Estimated by a model fitted to DFT

Within ML-estimated HSE, the complex formed by interstitial Cl and interstitial vanadium in 4H-CSi (remark: shallow levels aren't counted) is found to have a transition level above valence band (+1/0) of 2.25 eV.
The F_O substitutional defect with interstitial N as its nearest neighbour in sapphire (Al2O3) was studied in estimated HSE06 (remark: shallow levels aren't counted), where its transition level for +1/0 relative to the VBM equals 2.88 eV.
N on O's site next to interstitial Fe in HfO2 (Pca21) was studied in surrogate HSE06 (remark: shallow levels aren't counted), where its +7/+6 level relative to the VBM equals 0.54 eV.
Within ML-HSE06, a nearest-neighbor pair of a gallium atom at an interstitial site and a gallium atom occupying a nitrogen site in wurtzite GaN (P63mc) (remark: shallow levels aren't counted) is found to have a location of ε(+1/-1) above the valence band edge of 2.93 eV.
Interstitial F next to interstitial Na in c-Si was studied in ML-predicted HSE06 (remark: shallow levels aren't counted), where its transition level above valence band (+2/0) equals 0.32 eV.